Learned estimates of DFT results for known or invented materials (not first-principles results)

ML-HSE06 + SOC run on HgCdSe (Hg content 62.5%)/AlGaSb (Al content 6.25%) heterojunction on a (110) ZnTe substrate (remark: this method failed a lab check) finished: electron barrier from the first layer into the second = 1.23 eV
ML-DFT-r2SCAN run on hafnium osmium strontium silicide Hf2Os4SrSi (space group P1, triclinic), (111) slab finished: work function = 3.11 eV
ML-DFT-r2SCAN run on Ti3Nb2Al6Fe3 (space group C2) finished: shear modulus = 81 GPa
ML-r2SCAN+rVV10 run on Cu1 F2 Fr3 O2 (space group Cmcm, orthorhombic), (150) slab finished: surface energy = 0.31 J/m2
ML-DFT-r2SCAN run on Au2 C3 Sc5 (space group R-3m, rhombohedral) finished: phonon-limited resistivity at 300 K = 49 μΩ cm
ML-r2SCAN+rVV10 with HSE06 band edges run on Fe(110) on LaOCl(001) (matlockite structure) finished: electron barrier = 1.55 eV
ML-r2SCAN, quasi-harmonic to first order run on Nb2Tl4BiAs2O14 (space group P1) finished: mean linear thermal expansion at 300 K by r2SCAN = 10.2 10⁻⁶/K
ML-DFT-r2SCAN run on Li solute in Cu at 650 K finished: free energy of segregation to grain boundaries = -0.24 eV
ML-DFT-r2SCAN run on TiNi3/GaSb(110) interface finished: interface energy = 1.01 J/m²
ML-DFT-r2SCAN run on Sr-Pt-Ga-Sn compound Sr2Pt4GaSn3 (space group P-4m2, tetragonal) finished: shear modulus = 19.4 GPa
ML-DFT-r2SCAN run on nickel silicide NiSi3 (space group C2/m, monoclinic) finished: plasma frequency = 4.42 eV
ML-r2SCAN+rVV10 run on amorphous Sb19Ge10Te50Se21 (remark: a learned potential made the glass) finished: density = 5.42 g/cm³